Machine-learning estimates, not calculations

We ran ML-predicted HSE on the Y_Ga-Be_Ga complex in wurtzite gallium nitride and found that its binding energy (positive if they attract) (Be_Ga(0) + Y_Ga(0) → Be_Ga–Y_Ga(0)) is 0.36 eV.

When the Si_Zr-Cu_Zr complex in m-zirconia is calculated with surrogate HSE, the binding energy (positive if they attract) (between neutral defects) is 1.01 eV.

When the Fᵢ-Mg_Al complex in alpha-alumina is calculated with ML-HSE, the binding energy (positive if they attract) (Mg_Al(+1) + F_i(+1) → Mg_Al–F_i(+2)) is 0.54 eV.

When C on O's site next to interstitial N in alpha-quartz SiO2 (space group P3221) is calculated with ML-HSE, the binding energy (positive if they attract) (Fermi level at the valence band's top) is 1.3 eV.

We ran estimated HSE on the Ti_C-Ag_C complex in 4H-silicon carbide and found that its binding energy (positive if they attract) (Ag_C(+2) + Ti_C(+1) → Ag_C–Ti_C(+3)) is 0.67 eV.

We ran surrogate HSE on the V_Si-Mg_Si complex in ZrSiO₄ (zirconium silicate) (space group I4₁/amd) and found that its binding energy (positive if they attract) (Mg_Si(-2) + v_Si(-1) → Mg_Si–v_Si(-3)) is -0.04 eV.

We ran ML-predicted HSE on the V_O-B_Hf complex in monoclinic hafnium oxide (space group P2₁/c) and found that its binding energy (positive if they attract) (Fermi level at the conduction band's bottom) is 0.66 eV.

When the Siᵢ-Hᵢ complex in silicon-I is calculated with ML-estimated HSE, the binding energy (positive if they attract) (Fermi level at the valence band's top) is 1.21 eV.